1. double-layer Li2WS4: ML-r2SCAN+rVV10 (remark: this method failed a lab check) energy per unit area required to separate the layers 0.18 J/m2
2. In0.625Al0.25Ga0.125As/InAs0.4375P0.5625 on InP(001): ML-HSE06+SOC (remark: this method failed a lab check) hole barrier from In0.625Al0.25Ga0.125As into InAs0.4375P0.5625 0.1 eV